These calculated values have been blurred a little, so none is exact.

For reference, the approximate HSE Eb (positive means attraction) for neutral pair from neutral constituents for a vacancy of O next to a vacancy of Sc in cubic Sc2O3 (Ia-3) is 6.18 eV.
Our approximate r²SCAN estimate of the highest saddle-point energy for solute jumps for migration of the C_O–Vac_O pair in ZnO (zinc oxide) (q = 0) is about 0.4 eV.
Approximate r2SCAN+rVV10 with HSE06 band edges puts the valence-band offset (La2Si2O7 minus FeAs2) for P21/c La2Si2O7(001) on Pnnm FeAs2(010) at -2.69 eV.
For a system consisting of a beryllium–beryllium defect pair (Be_Al–Be_Al) in AlN (aluminum nitride) (remark: the host may rearrange around Be_Al–Be_Al(+1)), the approximate HSE trap level Et − Ev (+/−) is about 1.14 eV.
The approximate r2SCAN with HSE06 band edges functional places the hole injection barrier for V3Si on top of AlN(0001) (remark: this method failed its lab check) at 4.1 eV.
The predicted energy of segregation from the bulk for Sn substituting for Si in plane 3 (site 2, 4 Si neighbors) at the a-Ti0.33Si0.67/Si interface, sample 4, using approximate HSE06 + spin-orbit coupling, is about 0.17 eV.
Method: approximate HSE; property: Eb (positive means attraction) for neutral pair from neutral constituents; structure: a hydrogen–vacancy defect pair (H_i–Vac_O) in α-quartz silica; value: about 1.07 eV.
The approximate HSE Em (3D) for migration of the sodium interstitial in GaSb (gallium antimonide) (q = +1) is 0.86 eV.
Approximate r²SCAN ΔEm for migration in the (0 0 1) plane for Li migration by the interstitial mechanism in YOF (R-3m, rhombohedral, charge +1) (remark: The lowest form's or the saddle's largest moves, in the smaller cell and then in HSE06, add up to over 0.8 Å, so HSE06's value is less sure): about 2.17 eV.
This section concerns Sc replacing Al or In at the interface of In0.5Al0.5As grown on InP(001) (1.43×10¹⁴/cm²), whose energy change on moving the impurity from the interior of InP to the interior of In0.5Al0.5As in approximate r²SCAN is about 0.02 eV.
Result for a silicon–gallium defect pair (Si_Zr–Ga_Zr) in m-zirconia (remark: some electrons of Ga_Zr–Si_Zr(-3) may be the host's own; the host may rearrange around Ga_Zr–Si_Zr(-3); some electrons of Si_Zr(-2) may be the host's own), approximate r²SCAN level, Eb (positive means attraction) for Ga_Zr^{-} + Si_Zr^{2-} ⇌ (Ga_Zr-Si_Zr)^{3-}: about -0.12 eV.
Question: For the I4/mmm MoSi2(001)/P6_3/mmc AuSn(10-11) interface, what is the work of separation per unit area in approximate r2SCAN+rVV10? Answer: 2.56 J/m2.
The E_rel (lowest found at r = 4.5 Å, q = +1, zero at the nearest pair) for As on N's site next to O on N's site in wurtzite GaN (P63mc), according to approximate r²SCAN, is about -0.13 eV.
